A fitted model's guesses for materials that may not exist:

When PbSe4O13 (No. 12) is calculated with ML-r²SCAN, the predicted E_g is 3.33 eV.

We ran ML-r2SCAN+rVV10 on W–Si glass (43 at.% W and 57 at.% Si, ρ = 2.308 g/cm³) (remark: a learned potential made the glass) and found that its modulus of elasticity is 192 GPa.

We ran ML-r²SCAN on Ca2Al2GeO6(OH)2 (I-42m) and found that its total (electronic + ionic) dielectric constant is 7.4.

We ran ML-HSE on Be vacancy in BeSnF4 (P21/m) (remark: further charges may be stable) and found that its trap level E_t − E_v (0/-) is 1.46 eV.

When a Sb(0001)/B2O3(01−11) (trigonal boria structure) stack is calculated with ML-r2SCAN+rVV10 with HSE06 band edges, the electron injection barrier is 3.17 eV.

We ran ML-r2SCAN and r2SCAN+rVV10 on KLaBaS3 (No. 63) and found that its total (electronic + ionic) dielectric constant is 12.2.

When Cu on Be's site in BeGa5SiBAs8 (P-42m) is calculated with ML-HSE (remark: further charges may be stable), the trap level E_t − E_v (+/0) is 0.01 eV.

We ran ML-r2SCAN+rVV10 on TeTaOx glass (Te:Ta = 58:42) (remark: a learned potential made the glass) and found that its density is 6.35 g cm⁻³.

We ran ML-r2SCAN+rVV10 on GaLa3As2P2 (No. 105) and found that its formation energy from the elements is -1.40 eV atom⁻¹.

We ran ML-r2SCAN+rVV10 with HSE06 band edges on Ag on La's site in LaF3 (P63/m) (in the growth that favours it most) (remark: further charges may be stable) and found that its ΔH_f (E_F = E_VBM + E_g/2) is -0.44 eV.

We ran ML-HSE06 + SOC on the MgSe0.8125S0.1875/In0.5625Al0.1875Ga0.25As heterojunction, (001) orientation, at the in-plane lattice constant of InP (remark: this method failed a lab check) and found that its valence band discontinuity ΔE_v (positive if higher in MgS0.1875Se0.8125) is -1.81 eV.

When Co at the Mo position in MoErO4F (No. 14) is calculated with ML-HSE (remark: further charges may be stable; 4f levels left out), the trap level E_t − E_v (+/0) is 1.04 eV.

We ran ML-r2SCAN with HSE06's shift on ZrLaHfOx glass (Zr:La:Hf = 45:34:21) (remark: a learned potential made the glass; this method failed a lab check) and found that its predicted Tauc gap is 5.25 eV.

We ran ML-r²SCAN on NbMoNi14 (P4/mmm) and found that its formation energy from the elements is -0.04 eV atom⁻¹.

When the (101) surface of HfH2 (I4/mmm) is calculated with ML-r²SCAN, the specific surface energy is 1.48 J m-2.

When Bi2Y4S9 (No. 165) is calculated with ML-r2SCAN+rVV10, the electron effective mass is 1.29 m_0.

When Cd2ScYAs2Se2 (No. 12) is calculated with ML-r2SCAN+rVV10, the electron effective mass is 0.64 m_0.

We ran ML-HSE06 + SOC on the InP0.6875As0.3125/Al0.25Ga0.75P0.0625Sb0.9375 heterojunction, (110) orientation, at the in-plane lattice constant of GaP (remark: this method failed a lab check) and found that its conduction band discontinuity ΔE_c (positive if higher in Al0.25Ga0.75P0.0625Sb0.9375) is 0.19 eV.

We ran ML-r2SCAN+rVV10 on Co3CsGe4 (No. 166) and found that its B_0 is 49.9 GPa.

When largely disordered BeTa on amorphous HfSiO4 is calculated with ML-r²SCAN (remark: a learned potential made the glass), the unrelaxed interfacial separation energy per unit area is 2.87 J m-2.

When the LaAlO3/Sr0.5Ba0.5TiO3 heterojunction, (001) orientation, at the in-plane lattice constant of LaGaO3 is calculated with an ML model of a dielectric-dependent hybrid + SOC (remark: this method failed a lab check), the valence band discontinuity ΔE_v (positive if higher in LaAlO3) is -0.24 eV.

We ran ML-HSE on a (010)-oriented C16H14Hf2O4Pb surface (No. 15) (from the bulk band edges) and found that its ionization energy is 6.22 eV.

When HfGa3LaCd2Si2O14 (No. 5) is calculated with ML-HSE, the electronic dielectric constant is 3.45.

When Nb2VGa2FeCo3Ni (Pmmm) is calculated with ML-r²SCAN, the B_0 is 192 GPa.

When the AlP/MgS heterojunction, (001) orientation, at the in-plane lattice constant of GaP0.9375Sb0.0625 is calculated with ML-HSE06 + SOC (remark: this method failed a lab check), the valence band discontinuity ΔE_v (positive if higher in AlP) is 1.66 eV.

When the Sn(100)/Bi2Te3 monolayer junction is calculated with ML-r2SCAN+rVV10, the unrelaxed separation energy per unit area is 0.40 J m-2.

When NdS(100) [Fm-3m] deposited on InGaP2(100) [P-4m2] [zincblende (110)] is calculated with ML-r2SCAN+rVV10 with HSE06 band edges (remark: this method failed a lab check; 4f levels left out), the electron injection barrier is 0.98 eV.

We ran ML-HSE on Be2PtS4O16 (No. 2) and found that its electronic dielectric constant is 2.61.

When indium zinc gallium oxide glass (In0.71Zn0.23Ga0.06O1.385) is calculated with ML-r²SCAN (remark: a learned potential made the glass), the static dielectric constant is 15.3.

We ran ML-r2SCAN+rVV10 with HSE06 band edges on an Al3Sc(111)/La2SiO5(−101) (X1 oxyorthosilicate structure) stack and found that its electron injection barrier is 2.14 eV.

We ran an ML model of a dielectric-dependent hybrid + SOC on β-Al1.5In0.5O3/β-Ga2O3 on β-Al0.75Ga1.25O3(001) (remark: this method failed a lab check) and found that its conduction band discontinuity ΔE_c (positive if higher in β-Ga2O3) is -0.76 eV.

When Au(100) [Fm-3m] on K2UO4(001) [I4/mmm] is calculated with ML-r2SCAN+rVV10 (remark: this method failed a lab check), the work of interfacial separation is 0.49 J m-2.